| Crystal | Symmetry | System | Method | Remark | Result |
|---|---|---|---|---|---|
| BaSnF6(01-12) covered by Mo5Ge3(100) | - | - | ML-r²SCAN+rVV10 with HSE06 band edges | this method failed a lab check | electron Schottky barrier 1.07 eV |
| body-centered cubic Sr | - | Zr in dilute solid solution | ML-r2SCAN | - | heat of solution with respect to the pure elemental solute 1.32 eV |
| SnAl2Te | P-4m2, No. 115 | - | ML-r²SCAN+rVV10 | - | shear elastic modulus 26.5 GPa |
| ordered Y3PTe1.5S0.5 | Imm2, No. 44 | - | ML-r²SCAN+rVV10 | - | shear elastic modulus 48.3 GPa |